These calculated values have been blurred a little, so none is exact.

In approximate r²SCAN, the energy of the highest saddle point for an impurity jump associated with diffusion of Ag-site Au via Ag vacancies in Ag (silver) (Fm-3m, no. 225, fcc) is about 0.48 eV.
For a system consisting of diffusion of O-site F via O vacancies in Al2O3 (alumina) (C2/m, no. 12, θ-phase, singly positive) (remark: At the highest saddle the closed shell isn't the lowest electronic state), the approximate r²SCAN energy of the highest saddle point for an impurity jump is 3.50 eV.
Here the energy of the highest saddle point for an impurity jump for diffusion of Ti-site Ga via Ti vacancies in TiO2 (titanium dioxide) (P4_2/mnm, no. 136, rutile, net charge -5) (remark: The guest and the vacancy have formal charges of one sign, so they may repel, and be kept together only by the definition) is given by approximate r²SCAN as about 1.62 eV.
What does approximate r²SCAN give for the energy of the highest saddle point for an impurity jump of Sb migration by the vacancy mechanism in SiC (P63mc, 4H, on Si's site, paired with a vacancy of Si, charge -2, unpaired electrons: 1)? 1.42 eV.
Based on approximate r²SCAN, the energy of the highest saddle point for an impurity jump for diffusion of Zn-site Li via Zn vacancies in ZnTe (zinc telluride) (F-43m, no. 216, zinc-blende, triply negative) (remark: The guest and the vacancy have formal charges of one sign, so they may repel, and be kept together only by the definition) is estimated at about 0.79 eV.
For diffusion of O-site Cl via O vacancies in Ga2O3 (gallium oxide) (C2/m, no. 12, β-phase, singly positive), the energy of the highest saddle point for an impurity jump at the approximate r²SCAN level of theory is about 2.90 eV.
As for diffusion of N-site C via N vacancies in AlN (aluminum nitride) (P6_3mc, no. 186, wurtzite, doubly positive), the energy of the highest saddle point for an impurity jump with approximate HSE comes out at 1.81 eV.
Checked the approximate HSE energy of the highest saddle point for an impurity jump for N migration by the vacancy mechanism in InP (F-43m, zinc-blende, on P's site, paired with a vacancy of P, charge +1) and got 2.9 eV.
Question: For diffusion of Rh-site Ta via Rh vacancies in Rh (rhodium) (Fm-3m, no. 225, fcc), what is the energy of the highest saddle point for an impurity jump in approximate r²SCAN? Answer: about 1.63 eV.
Estimated energy of the highest saddle point for an impurity jump for diffusion of O-site N via O vacancies in Sc2O3 (scandium oxide) (Ia-3, no. 206, bixbyite, singly positive) (approximate HSE): 1.51 eV.
For the energy of the highest saddle point for an impurity jump of diffusion of Al-site Zn via Al vacancies in AlAs (aluminum arsenide) (F-43m, no. 216, zinc-blende, net charge -4) (remark: The guest and the vacancy have formal charges of one sign, so they may repel, and be kept together only by the definition), approximate HSE yields about 1.82 eV.
